Estimates for ideal, clean interfaces

Compound & Functional & Remark & Work of separation [J/m²] \\
\hline
rhombohedral TlErS2(0001) on a cubic BAs(111)B substrate & surrogate r2SCAN+rVV10 & - & 0.3 \\
P63/mcm Sc5Ge3(0001) on P6/mmm TaB2(0001) & surrogate r2SCAN+rVV10 & - & 3.59 \\
tetragonal CuInSe2(110) on a rhombohedral RbTmS2(10-14) substrate & surrogate r2SCAN+rVV10 & - & 0.51 \\
tetragonal HfH2(101) on a L10 MnPt(001) substrate & surrogate r2SCAN+rVV10 & - & 3.15 \\
Pa-3 PdAs2(100) on Pm-3m TiRu(100) & surrogate r2SCAN+rVV10 & - & 3.51 \\
hexagonal Pm(0001) on a fcc Pt(111) substrate & surrogate r2SCAN+rVV10 & - & 4.82 \\
tetragonal YB4(001) on a fcc Pt(100) substrate & surrogate r2SCAN+rVV10 & - & 4.72 \\
tetragonal TaP(101) on an orthorhombic K2S3(110) substrate & surrogate r2SCAN+rVV10 & this method failed a lab check: work of separation & 0.9 \\
monoclinic Ir4Si5(001) on a WC-type ZrTe(10-10) substrate & surrogate r2SCAN+rVV10 & - & 0.94 \\
fcc Pt(100) on a tetragonal AlInAs2(001) [zincblende (100)] substrate & surrogate r2SCAN+rVV10 & this method failed a lab check: work of separation & 2.45 \\
Fm-3m Pb(100) on P4/nmm CaHI(001) & surrogate r2SCAN+rVV10 & this method failed a lab check: work of separation & 0.25 \\
tetragonal Zr3Te(100) on a hexagonal MnAs(10-10) substrate & surrogate r2SCAN+rVV10 & - & 2.52 \\
Pm-3m LaCd(111) on Pm-3m FeNi3(111) & surrogate r2SCAN+rVV10 & - & 3.03 \\
bcc V(111) on a hexagonal Re(0001) substrate & surrogate r2SCAN+rVV10 & - & 5.49 \\
P63/mmc Ti(0001) on Fd-3m Ti2C(111) & surrogate r2SCAN+rVV10 & - & 4.9 \\
cubic ScPt(111) on a cubic CdTe(111)A substrate & surrogate r2SCAN+rVV10 & this method failed a lab check: work of separation & 1.66 \\
MAX-phase V2GaC(0001) on a rhombohedral NaYS2(10-14) substrate & surrogate r2SCAN+rVV10 & this method failed a lab check: work of separation & 1.63 \\
cubic YZn(100) on a tetragonal Mo2B(001) substrate & surrogate r2SCAN+rVV10 & - & 3.6 \\
rhombohedral KLaO2(0001) on a rhombohedral BiI3(0001) substrate & surrogate r2SCAN+rVV10 & - & 0.25 \\
Mg(0001) on ZrO2(001) (baddeleyite structure) & surrogate r2SCAN+rVV10 & this method failed a lab check: a work of adhesion's change between two substrates & 1.01 \\
P41212 Ti5Si4(001) on P213 PtAl(110) & surrogate r2SCAN+rVV10 & - & 3.52 \\
tetragonal HgCdTe2(100) [zincblende (110)] on a cubic MgAl2O4(110) substrate & surrogate r2SCAN+rVV10 & - & 0.51 \\
hexagonal TaB2(10-12) on a tetragonal Ti5Si4(001) substrate & surrogate r2SCAN+rVV10 & - & 4.03 \\
TiSi2(010) (Fddd) on an α-Ta(100) substrate & surrogate r2SCAN+rVV10 & - & 4.2 \\
body-centered tetragonal In(101) on a palmierite-type Ba3V2O8(01-15) substrate & surrogate r2SCAN+rVV10 & this method failed a lab check: work of separation & 0.61 \\
tetragonal MoSi2(101) on a cubic HfN(100) substrate & surrogate r2SCAN+rVV10 & - & 2.47 \\
hexagonal AlN(10-10) on a rhombohedral AgScO2(01-12) substrate & surrogate r2SCAN+rVV10 & - & 1.58 \\
L21 Co2FeSi(111) on an orthorhombic Pt2Ge3(100) substrate & surrogate r2SCAN+rVV10 & - & 3.87 \\
Pm-3m MgAg(110) on Im-3m W(110) & surrogate r2SCAN+rVV10 & - & 3.12 \\
tetragonal V3B2(201) on a CsCl-type LiTl(110) substrate & surrogate r2SCAN+rVV10 & - & 2.36 \\
Ce(001) on C-terminated Ti3AlC(001) (antiperovskite type) & surrogate r2SCAN+rVV10 & this method has passed no lab check, and failed one on pairs that react & 2.52 \\
orthorhombic Mo2C(111) on an antifluorite Ir2P(100) substrate & surrogate r2SCAN+rVV10 & - & 5.21 \\